Values estimated by a neural network for known or invented materials (not calculations).

[ML-r2SCAN+rVV10] BL Zn₂Co₂S₅ (remark: this method failed a lab check): interfacial work of separation = 0.46 J/m²